Estimates, from a fitted model

compound | ML-estimated heat of formation [eV/atom]
AsRhO4, -1.19
sodium hexafluoroplatinate, -2.27
Ag3AlTe3, -0.31
LuTiS6Pb2 [P21/c], -1.24
HgSe0.9Te0.1, -0.22
Rb4TiReCl12, -1.81
SrSn2S4, -1.05
As2BrF15, -1.77